# A fitted model's guesses (not simulated directly)

formula, symmetry, case, functional, result
Hf6Co3Mo4P4O34, P1, -, ML-r²SCAN+U, volume 12 Å^3/atom
Mg6Sn2Si, Immm, -, ML-r2SCAN, B/G ratio 1.24
HfNBr, Pmmn, at 300 K, ML-r²SCAN+rVV10, phononic part of the thermal conductivity 9 W/(m·K)
LaAlGe2, Cmcm, -, ML-r2SCAN, ⟨ωph⟩ 158 cm⁻¹
RaAlF5, P21, -, ML-r2SCAN, maximum g33 over all directions 133 mV m/N
Hf3NiRh2, P4/mmm, -, ML-r2SCAN, interband imaginary permittivity ε″ at 1.25 eV 18
Ba6Ti4SiGeO18, P-3m1, -, ML-r2SCAN, C33 278 GPa
Mn13H19NO4S, P2_1, -, ML-r²SCAN+rVV10, predicted smallest valence-to-conduction band separation at the same k-point 0.9 eV
GaAsP (18.75% P)/Si0.0625Ge0.90625Sn0.03125 heterostructure on Ge(001), -, -, ML-HSE06 + spin-orbit coupling, predicted bandgap of GaAs0.8125P0.1875 1.3 eV
Sn2C, Cmcm, -, ML-r2SCAN, total DOS at the Fermi energy 0.17 per eV per atom
Zr5Fe4As, P4/mmm, -, ML-r2SCAN, Fermi-level density of states 0.55 per eV per atom
Hf2GeO6, P-4m2, -, ML-B3LYP, density ρ 8.9 g/cm^3